Estimates for ideal, clean interfaces

Calculations on Ir(111) grown on ScRh3(111) with estimated r²SCAN+rVV10 yield a work of separation per unit area of 5.35 J/m^2.
With estimated r²SCAN+rVV10, we obtain for YOF(01-12) grown on Lu2Si2O7(110) a work of separation per unit area of 1.55 J/m^2.
With estimated r²SCAN+rVV10, we obtain for Na(110) on TaSi2(0001) (C40 structure) (remark: this method has passed no lab check, and failed one on pairs that react) an interface separation energy of 1.23 J/m^2.
With estimated r²SCAN+rVV10, we obtain for Zr5Te6(10-10) grown on Be(0001) a work of separation per unit area of 1.29 J/m^2.